Surrogate-model predictions for possibly hypothetical materials (not first-principles results)

Mg2Zn2SO3 (space group Pmn2_1) | ML-HSEsol | predicted energy gap 3.59 eV
Ba2Al8Ga4SnSe20 (space group P1) | ML-HSE06 | predicted energy gap 2.79 eV
K2BaBr3Cl3 (space group Cc) | ML-HSE06 | predicted energy gap 3.47 eV
MgScC2 (space group P2) | ML-HSE06 | predicted energy gap 0.00 eV